Formula & Space group & Functional & Interband imaginary permittivity ε″ at 1 eV \\
\hline
Bi$_{4}$Y$_{5}$Te & Immm & ML-r2SCAN+rVV10 & 2.26 \\
ZnPtHo & Pnma & ML-DFT-r2SCAN & 39.7 \\
Ba$_{8}$Sc$_{2}$As & P4/mmm & ML-DFT-r2SCAN & 22.2 \\
PtNiMg$_{4}$Sr$_{2}$ & Amm2 & ML-DFT-r2SCAN & 27.5 \\
IrNi$_{5}$Nb$_{6}$ & Immm & ML-DFT-r2SCAN & 41.7 \\
NiBa$_{2}$Sb & Amm2 & ML-r2SCAN+rVV10 & 10.5 \\
MoNiMg & P-62m & ML-DFT-r2SCAN & 44.0 \\
RhMgYSi$_{2}$ & C2/m & ML-DFT-r2SCAN & 24.3 \\